{"formula": "Hg solute in Ta at 400 K", "xc": "ML-r2SCAN meta-GGA", "free energy change per solute atom on segregation from the bulk to grain boundaries [eV]": -0.5}
{"formula": "Hg in Ni at 800 K", "xc": "ML-r2SCAN meta-GGA", "free energy change per solute atom on segregation from the bulk to grain boundaries [eV]": -0.8}